Machine-learning estimates, not calculations

With ML-estimated r2SCAN+rVV10, we obtain for P6/mmm TaB2(10-11) on P6/mmm TiB2(0001) an ideal work of separation of 5.51 J m⁻².